Machine-learning estimates, not calculations

diamond, As_C-Bi_C pair | estimated HSE06 | binding energy (positive if they attract) (As_C(0) + Bi_C(-1) → As_C–Bi_C(-1)): 0.87 eV